| Formula | Symmetry | System | Functional | Result |
|---|---|---|---|---|
| monoclinic Zn2Ga2Al3 | C2/m | - | ML-DFT (r2SCAN) | reflectance (650 nm) 86.8 % |
| Rh2Hg2Pt | P-3m1 | - | ML-DFT (r2SCAN) | states at Fermi level with spin-orbit coupling 0.80 per eV per atom |
| trigonal KZn2InSe4 | P-3m1 | - | ML-r2SCAN+rVV10 | net moment 0.000 μB/atom |
| Y3Ga8Fe3Cu2 | C2/m | - | ML-DFT (r2SCAN) | highest plasma frequency 2.64 eV |
| (001) triclinic C8H24F6N7NiAg surface | P-1 | from the bulk band edges | ML-hybrid DFT (HSE06) | electron affinity 1.80 eV |
| tetragonal Ag2BiZn2GaTe2S12 | I4_1/acd | - | ML-DFT (r2SCAN) | Young's modulus 44.5 GPa |
| hexagonal In3Al4Ge2 | P-62m | - | ML-DFT (r2SCAN) | Poisson ratio 0.407 |
| tetragonal Zn2Be7S8 | P-4m2 | - | ML-r2SCAN+rVV10 shifted to the HSE06 gap | refractive index at 589 nm (along c) 2.37 |
| CaHgPaS4 | Ama2 | - | ML-PBEsol+U | elastic constant (C12) 33 GPa |
| AgScTe2 | P3m1 | - | ML-r2SCAN+rVV10 | electron mass (in the ab plane) 0.77 m_e |
| Mg5AgAl | C2/c | - | ML-DFT (r2SCAN) | states at the Fermi level 0.329 per eV per atom |
| Ca2YAlCu2H3O3 | P-1 | - | ML-DFT (r2SCAN) | volume 12.4 Å³/atom |